Machine-learning estimates, not calculations

{"formula": "4H-SiC", "case": "F on C's site next to Te on Si's site", "xc": "ML-HSE06", "remark": "shallow levels aren't counted", "transition level above valence band (+1/0) [eV]": 2.5}
{"formula": "diamond-cubic Ge", "case": "Al on Ge's site next to interstitial Na", "xc": "estimated HSE06", "binding energy of the 0 complex [eV]": 0.38}
{"formula": "α-Al2O3", "case": "interstitial C atom as a nearest neighbour of a single Ga atom replacing Al", "xc": "ML-estimated HSE06", "binding energy of the complex formed via Ga_Al(0) + C_i(+1) → Ga_Al–C_i(+1) [eV]": 0.11}
{"formula": "rutile SnO2", "case": "nearest-neighbour pair of Mg at a site normally held by Sn and a single Ga atom replacing Sn", "xc": "ML-predicted HSE06", "charge-conserving binding energy for Ga_Sn(-1) + Mg_Sn(-1) → Ga_Sn–Mg_Sn(-2) [eV]": 0.09}
{"formula": "rutile TiO2", "case": "Zn_Ti substitutional defect directly beside the C_i defect", "xc": "ML-HSE06", "stabilization energy of the pair in Zn_Ti(0) + C_i(+4) → Zn_Ti–C_i(+4) [eV]": 0.78}
{"formula": "zinc-blende GaAs", "case": "W on Ga's site next to interstitial Li", "xc": "ML-predicted HSE06", "binding energy of the pair in charge state +2 [eV]": -0.16}
{"formula": "zinc-blende ZnS", "case": "Sc on Zn's site next to interstitial H", "xc": "ML-estimated HSE06", "remark": "shallow levels aren't counted", "thermodynamic +2/0 level above the valence band [eV]": 1.5}
{"formula": "diamond cubic Si", "sg": "Fd-3m", "case": "V_Si vacancy paired with a C_i interstitial", "xc": "ML-estimated HSE06", "binding energy (Fermi level at mid-gap) [eV]": 3.23}
{"formula": "litharge-type SnO", "case": "one Re atom in place of a host Sn atom and In substituting for Sn side by side", "xc": "ML-predicted HSE06", "complex binding energy, In_Sn(-1) + Re_Sn(+3) → In_Sn–Re_Sn(+2) [eV]": 0.68}
{"formula": "wurtzite GaN", "case": "Sr_Ga–V_Ga complex in the -4 charge state", "xc": "ML-predicted HSE06", "energy barrier for diffusion (excluding formation) [eV]": 2.57}
{"formula": "WSe2", "sg": "P63/mmc", "case": "Sn migration by the interstitial mechanism, bulk 2H, charge +2", "xc": "ML-predicted HSE06", "migration energy [eV]": 1.51}
{"formula": "baddeleyite (ZrO2)", "case": "nearest-neighbor pair of a lithium atom occupying a zirconium site and boron replacing a zirconium atom", "xc": "estimated HSE06", "complex binding energy with E_F at mid-gap [eV]": 0.13}